Estimates, from a fitted model

For each compound: ML-estimated band gap energy [eV]; ML-estimated thermal conductivity [W/(m K)]; ML-estimated Debye temperature [K]; ML-estimated point of fusion [kelvin]; ML-estimated linear thermal expansion coefficient [×10⁻⁶ K⁻¹]
EuSnO3 | 2.22 4.89 454 2066 8.1
ScCuCa0.0092Mg0.0008O2 [R-3m] | 3.89 6.1 452 2049 5.5
TaCuNO2 | 1.68 3.62 394 1589 6.7
Be3Si6B2O18 | 8.88 7.0 789 1655 3.5
SrYGaO4 | 5.01 3.12 474 1986 9.6
Rb4Sb2PdCl12 | 1.75 0.491 163 698 32.7
HoFe0.63Cr0.37O3 | 1.89 3.27 470 2056 9.2
Cs0.8H0.2F | 9.11 0.63 164 719 31.8